Within ML-r²SCAN+rVV10, the Li10Cd3Si5Sb11N3 (21-30) surface [P6_3mc] is found to have an ionization potential of 4.10 eV. Within ML-r²SCAN, the GaSi2C2N (010) surface [Pmn2_1] is found to have an ionization potential of 4.84 eV. the LiIn2SbSe2 (001) surface [I-4m2] was studied in ML-r²SCAN+rVV10, where its ionization potential equals 4.51 eV. Within ML-r²SCAN, the Li2CuAl3Ge6C12 (010) surface [Pc] is found to have an ionization potential of 4.27 eV. Within ML-r²SCAN, the Zn2In2Al2As4SeS (11-20) surface [P3m1] is found to have an ionization potential of 5.43 eV. Within ML-r²SCAN, the Cs2AgVSe2S2 (010) surface [Fdd2] is found to have an ionization potential of 4.39 eV. the SrZnOS (10-10) surface [P6_3mc] was studied in ML-r²SCAN, where its ionization potential equals 5.11 eV. the ZnZrN2 (10-2) surface [P2_1] was studied in ML-r²SCAN+rVV10, where its ionization potential equals 4.51 eV. Within ML-r²SCAN+rVV10, the Rb3Sb (111) surface [Fm-3m] is found to have an ionization potential of 1.83 eV. the Na2LiBiO4 (10-1) surface [P-1] was studied in ML-r²SCAN+rVV10, where its ionization potential equals 5.48 eV. Within ML-r²SCAN+rVV10, the (010) surface of Fr6Ge3Se4S2O3 [P1] is found to have an ionization potential of 4.16 eV. the Ca5MnSe6 (20-1) surface [C2/m] was studied in ML-r²SCAN, where its ionization potential equals 4.61 eV. Within ML-r²SCAN, the HfGe4O10 (101) surface [Pnnm] is found to have an ionization potential of 7.88 eV. the K3BrCl2 (10-12) surface [P-3m1] was studied in ML-r²SCAN, where its ionization potential equals 6.13 eV. Within ML-r²SCAN, the GdTbI2Cl4 (01-12) surface [R32] (remark: 4f levels left out) is found to have an ionization potential of 7.37 eV. The (02-21) surface of NaRhS2 [R-3m] was studied in ML-r²SCAN+rVV10, where its ionization potential equals 4.50 eV.